ML-r2SCAN+rVV10 predicts that Sr3Zn6Tc2Po8Te4Pb in P-1 has a bulk modulus of 38.8 GPa.
ML-DFT (r2SCAN) predicts that AgScGe3O8 in P-1 has a bulk modulus of 96 GPa.
ML-r2SCAN+rVV10 predicts that C6H5CuN4O2S in P21/c has a bulk modulus of 19.5 GPa.
ML-r2SCAN+rVV10 predicts that CsGeMoSe2S2 in Pmm2 has a bulk modulus of 28.7 GPa.
ML-DFT (r2SCAN) predicts that ZnGa3Al12 in P4/mmm has a bulk modulus of 86 GPa.
ML-DFT (r2SCAN) gives Pd2Sc2O7 in Fd-3m a bulk modulus of 222 GPa.
ML-r2SCAN+U gives BaMgFe2Cu2O6 in Cm a bulk modulus of 103 GPa.
ML-DFT (r2SCAN) gives LaNi4 in Fd-3m a bulk modulus of 132 GPa.
ML-DFT (r2SCAN) gives Ac2ZnSnO6 in P21/c a bulk modulus of 152 GPa.
ML-DFT (r2SCAN) gives CaSi3Zn2 in Amm2 a bulk modulus of 74 GPa.
ML-r2SCAN+rVV10 predicts that Sr6LiCa2Al2 in P-6m2 has a bulk modulus of 17.2 GPa.
ML-DFT (r2SCAN) gives Ce12TmMgAl6In3 in Pnma a bulk modulus of 46.2 GPa.